Task: estimate the ML-DFT (r2SCAN) result for rhombohedral Sr₂Hf₇O₁₆ (R3̄) (at T = 300 K).
Answer: lattice thermal diffusivity 2.3 mm²/s

Q: What does ML-DFT (r2SCAN) give for Co₅₀Fe₂₃P₂₇ glass (at.%) (remark: a learned potential made the glass)?
A: The mean coordination is 12.